Rough figures, taken from calculations and perturbed at random.

Modelling the Sc-for-Al or Sc-for-Ga substitution at the heterointerface of Al0.25Ga0.75As on (001)-oriented GaAs (0.78×10¹⁴ per cm²) with approximate r2SCAN meta-GGA, one finds that the segregation energy (from the interior of Al0.25Ga0.75As) is about 0.01 eV.
We report the approximate r2SCAN+rVV10 work of separation for P63/mmc Ti(10-10) on I-42d AgAlTe2(110) (remark: this method failed a lab check: work of separation) as 2.6 J/m².
The approximate HSE06 hybrid DFT prediction for the binding energy (positive if they attract) (Fermi level at the valence band's top) of the vacancy–tantalum complex (V(S)–Ta(Mo)) in molybdenite (MoS2) (P63/mmc, No. 194) is about 0.19 eV.
For the binding energy (positive if they attract) (Fermi level at the valence band's top) of the vacancy–arsenic complex (V(O)–As(Si)) in alpha-quartz SiO2 (P3221, No. 154) (remark: the host may rearrange around As_Si–v_O(+2); As_Si–v_O(+2) may not be converged), approximate HSE06 hybrid DFT yields about -1.51 eV.
